| Compound | Space group | Case | Theory | Remark | Result |
|---|---|---|---|---|---|
| Ta4BaC3 | P63/mmc | - | ML-PBEsol | - | elastic shear modulus 96 GPa |
| In₀.₄₅Zn₀.₂₇Sn₀.₂₁Hf₀.₀₇Ox glass | - | - | ML-r2SCAN+rVV10 | a learned potential made the glass | Young's modulus 112 GPa |
| Zn₀.₃₁Sn₀.₃In₀.₂₄Ga₀.₁₅Ox glass | - | - | ML-r2SCAN+rVV10 | a learned potential made the glass | mass density 6.27 g/cm3 |
| monoclinic Mg₈Bi₂₃YO₄₈ | #6 | - | ML-r2SCANh | - | heat of formation -1.56 eV/atom |
| TiN(001)/rhombohedral MoB2-type MoB₂(10−14) interface | - | - | ML-r2SCAN+rVV10 | this method failed a lab check | interfacial cleavage energy 2.14 J/m² |
| TlPbAsS3 | P21/c | - | ML-r²SCAN | - | effective mass of holes 1.09 m_0 |
| trigonal InNbHfC | #164 | (10-13) facet | ML-r²SCAN | - | specific surface energy 2.01 J/m² |
| orthorhombic WAg₃ | #71 | - | ML-r²SCAN | - | B_0 137 GPa |
| monoclinic HoNa₃Cl₆ | #14 | - | ML-HSE06 | 4f levels left out | predicted VBM–CBM gap 6.80 eV |
| a-SiO₂/a-HfO₂ (oxide layer: 75% Tl + 25% Ba) | - | - | ML-r²SCAN | a learned potential made the glass; this method failed a lab check; the HfO2 is largely crystalline | V_th shift -1.244 V |
| Immm Na2PtO2(010) on P2/c YTaO4(11-1) | - | - | ML-r2SCAN+rVV10 with HSE06 band edges | - | valence-band offset (Na₂PtO₂ minus YTaO₄) 2.39 eV |
| triclinic C₁₂H₁₈O₂ | #2 | - | ML-r2SCAN+rVV10 | without LO-TO splitting | ω_max(Γ) 3199 cm^-1 |